Approximate values: calculated results with some random noise added.

In the approximate HSE06 description of Br hopping between interstitial positions in wurtzite OZn (q=-1), the 3D migration energy barrier E<sub>m</sub> is 0.8 eV.
Note that the approximate r2SCAN E<sub>mig</sub> within the (0 0 1) plane for diffusion of Y-site Ti via Y vacancies in rhombohedral FOY (q=-2) (remark: In r2SCAN the search met a form with two or more host atoms on other elements' sites, 2.3 eV under the path's top; The lowest form's or the saddle's largest moves, in the smaller cell and then in HSE06, add up to over 0.8 Å, so HSE06's value is less sure) is about 3.81 eV.
In the case of vanadium migration by the interstitial mechanism in Si (Fd-3m, diamond-cubic, charge 0, unpaired electrons: 1) (remark: If the spin changes on the way, to 5 unpaired electrons, the barrier in r2SCAN could be as low as 1.18 eV; In HSE06 the form with 5 unpaired electrons is 0.09 eV lower, and its own barrier is 1.00 eV; If the spin changes on the way, to 3 unpaired electrons, the barrier in r2SCAN could be as low as 1.38 eV; If the spin changes on the way, to 3 unpaired electrons, the barrier in HSE06 could be as low as 1.12 eV), the 3D migration energy barrier E<sub>m</sub> from approximate HSE06 is about 1.17 eV.
As for vanadium hopping between interstitial positions in rutile GeO<sub>2</sub> (q=+2, unpaired electrons: 3), the [0 0 1] migration barrier with approximate r2SCAN comes out at about 1.2 eV.
At the approximate HSE06 level, the 3D migration energy barrier E<sub>m</sub> for Ag hopping between interstitial positions in anatase O<sub>2</sub>Ti (q=+1) is about 0.78 eV.
Here the 3D migration energy barrier E<sub>m</sub> for diffusion of Sc-site Zn via Sc vacancies in bixbyite O<sub>3</sub>Sc<sub>2</sub> (q=-4) (remark: The guest and the vacancy have formal charges of one sign, so they may repel, and be kept together only by the definition) is given by approximate r2SCAN as about 2.4 eV.
